| Formula | Method | Remark | Electron barrier [eV] |
|---|---|---|---|
| AlP(110) covered by TiGa3 | ML-r²SCAN with HSE06 band edges | this method failed a lab check | 0.7 |
| Si(001) covered by Mo3Ga, with interfacial Sn | ML-r²SCAN with HSE06 band edges | this method failed a lab check | 0.5 |
| GaN(000-1) covered by Ti3Au | ML-r²SCAN with HSE06 band edges | this method failed a lab check | 0.6 |
| AlGaAs2(001) covered by RhO2 | ML-r²SCAN with HSE06 band edges | this method failed a lab check | 1.5 |
| HfRu on Si(110), with segregated Ti | ML-r²SCAN with HSE06 band edges | this method failed a lab check | 0.4 |
| IrSn on Ga2AsSb(110) | ML-r²SCAN with HSE06 band edges | this method failed a lab check | 0.2 |
| TiAl3 on CdS(0001) | ML-r²SCAN with HSE06 band edges | this method failed a lab check | -0.3 |
| InAs(001) covered by Mo3S4 | ML-r²SCAN with HSE06 band edges | this method failed a lab check | -0.4 |
| GaN(0001) covered by Nb2Se | ML-r²SCAN with HSE06 band edges | this method failed a lab check | 0.3 |
| CuS2 on Ge(110) | ML-r²SCAN with HSE06 band edges | this method failed a lab check | 0.4 |
| H-terminated diamond(111) covered by LaPt2 | ML-r²SCAN with HSE06 band edges | this method failed a lab check | 3.6 |
| O-terminated diamond(110) covered by HfPd3 | ML-r²SCAN with HSE06 band edges | this method failed a lab check | 3.4 |
| Ti3Rh5 on diamond(001) | ML-r²SCAN with HSE06 band edges | this method failed a lab check | 4.2 |
| 6H-SiC(0001) covered by LaZn | ML-r²SCAN with HSE06 band edges | this method failed a lab check | 1.0 |
| AlGaSb2(001) covered by YH2 | ML-r²SCAN with HSE06 band edges | this method failed a lab check | 0.2 |
| ZnO(000-1) covered by TaS2 | ML-r²SCAN with HSE06 band edges | this method failed a lab check | 0.9 |
| InGaAs2(110) covered by Mo3S4 | ML-r²SCAN with HSE06 band edges | this method failed a lab check | 0.0 |
| Si(110) covered by TaNi2Ga, with interfacial Al | ML-r²SCAN with HSE06 band edges | this method failed a lab check | 0.5 |
| diamond(111) covered by Nb2Se3 | ML-r²SCAN with HSE06 band edges | this method failed a lab check | 3.8 |
| LaNi3 on SiGe(001) | ML-r²SCAN with HSE06 band edges | this method failed a lab check | 0.4 |
| V3Rh on 6H-SiC(000-1) | ML-r²SCAN with HSE06 band edges | this method failed a lab check | 1.2 |
| YIr on ZnSe(001) | ML-r²SCAN with HSE06 band edges | this method failed a lab check | 0.6 |
| CdTe(001) covered by Zr5Ge3 | ML-r²SCAN with HSE06 band edges | this method failed a lab check | 0.4 |
| Ge(001) covered by CoIn2 | ML-r²SCAN with HSE06 band edges | this method failed a lab check | 0.6 |